According to ML-r2SCAN+rVV10, SrCa3S4 (space group Cmmm) (remark: without LO-TO splitting) has a highest Γ-point phonon frequency of 291 1/cm.
According to ML-r2SCAN+rVV10, Cs₄Rb₂Li₃TaNb₂Se₁₂ (space group #25) (remark: without LO-TO splitting) has a highest Γ-point phonon frequency of 411 1/cm.
According to ML-r²SCAN, Hf₃SnCN (space group #164) (remark: without LO-TO splitting) has a highest Γ-point phonon frequency of 635 1/cm.
According to ML-HSE06, YFeW₂O₈ (space group #13) (remark: without LO-TO splitting) has a highest Γ-point phonon frequency of 882 1/cm.
According to ML-r²SCAN, Sr₂BeGe₂O₇ (space group #113) (remark: without LO-TO splitting) has a highest Γ-point phonon frequency of 917 1/cm.
At the ML-r²SCAN level, ScFeO₃ (space group #62) (remark: without LO-TO splitting) shows a highest Γ-point phonon frequency of 674 1/cm.
At the ML-r²SCAN level, aluminum tantalate (AlTaO₄) (space group #30) (remark: without LO-TO splitting) shows a highest Γ-point phonon frequency of 882 1/cm.
According to ML-HSE06+D3, Sb₂OSeS (space group #2) (remark: without LO-TO splitting) has a highest Γ-point phonon frequency of 633 1/cm.